Machine-learning estimates, not calculations

hexagonal GeO2, complex of an Al dopant on a Ge site and a Fe dopant on a Ge site by ML-predicted HSE06 => complex binding energy for (Al_Ge–Fe_Ge)⁰ formed from Al_Ge⁰ + Fe_Ge⁰ (energy released on pairing) 0.86 eV
monoclinic ZrO2 (P21/c), Nb on Zr's site next to Zn on Zr's site by ML-HSE06 => complex binding energy for neutral defects (energy released on pairing) 3.05 eV
W (Im-3m), Y migration by the vacancy mechanism, bcc, on W's site, paired with a vacancy of W by estimated r2SCAN => migration barrier 2.12 eV
HfO4Zr (#7), complex of an In dopant on a Zr site and Cr at an interstitial site, an ordered alloy by ML-HSE06 (remark: shallow levels aren't counted) => (2-/3-) triple acceptor level above the valence band 5.26 eV